Machine-learning estimates, not calculations

Formula, Method, Remark, Work of separation [J/m²]
P-3m1 Ta2C(01-11) on P63/mmc La(0001), ML-predicted r2SCAN+rVV10, -, 2.62
film of AuCu3-type TmIn3(110) on L12 VRh3(110), ML-predicted r2SCAN+rVV10, -, 3.94
film of monoclinic Ga2O3(100) on orthorhombic Li2PdO2(001), ML-predicted r2SCAN+rVV10, -, 1.09
film of cubic NaF(100) on cubic KMgF3(100), ML-predicted r2SCAN+rVV10, -, 0.54
film of orthorhombic SrRuO3(010) on tetragonal NbPd3(001), ML-predicted r2SCAN+rVV10, -, 4.29
P-3m1 PtSe2(0001) on P3121 IrGe4(0001), ML-predicted r2SCAN+rVV10, -, 0.96
film of hexagonal Y5Ge3(10-10) on cubic CoSi(110), ML-predicted r2SCAN+rVV10, -, 3.16
film of orthorhombic AlInN2(100) [wurtzite (11-20)] on cubic KMgF3(100), ML-predicted r2SCAN+rVV10, -, 1.44
film of hexagonal GaN(10-10) on tetragonal ZnGa2S4(100), ML-predicted r2SCAN+rVV10, -, 0.42
film of tetragonal Ta2B(001) on tetragonal Hf3Ge2(100), ML-predicted r2SCAN+rVV10, -, 3.83
I41/amd ZrSiO4(110) on C2/c YNbO4(010), ML-predicted r2SCAN+rVV10, -, 1.02
film of cubic TiN(100) on trigonal CaZn2As2(0001), ML-predicted r2SCAN+rVV10, this method failed a lab check: work of separation, 0.9
film of bcc Cs(110) on orthorhombic BaCu2Se2(001), ML-predicted r2SCAN+rVV10, this method failed a lab check: work of separation, 1.06
film of hexagonal Ta3AlC2(0001) on kagome CoSn(20-21), ML-predicted r2SCAN+rVV10, -, 3.97
Fm-3m RbF(100) on Fm-3m Mg2Sn(110), ML-predicted r2SCAN+rVV10, -, 0.63
Pnma NiSi(111) on Cmcm CaAg(001), ML-predicted r2SCAN+rVV10, -, 2.34
Fm-3m ZrN(100) on P6/mmm ScB2(10-11), ML-predicted r2SCAN+rVV10, -, 1.97
film of pyrochlore Gd2Ti2O7(110) on cubic Rb2PbCl6(110), ML-predicted r2SCAN+rVV10, -, 0.87
Ba(110) on ScPO4(100) (zircon structure), ML-predicted r2SCAN+rVV10, this method failed a lab check: a work of adhesion's change between two substrates, 0.81
Ni(111) on BaO-ended BaSnO3(001) (cubic perovskite structure), ML-predicted r2SCAN+rVV10, this method failed a lab check: a work of adhesion's change between two substrates, 0.84
film of tetragonal W2B(101) on hexagonal Ti2InN(0001), ML-predicted r2SCAN+rVV10, -, 5.4
film of tetragonal KAlF4(001) on cubic PbTe(100), ML-predicted r2SCAN+rVV10, -, 0.16
film of hexagonal WC(11-20) on C15 MgCu2(111), ML-predicted r2SCAN+rVV10, -, 3.49
Fm-3m CoSi2(110) on Fd-3m YPt2(111), ML-predicted r2SCAN+rVV10, -, 3.43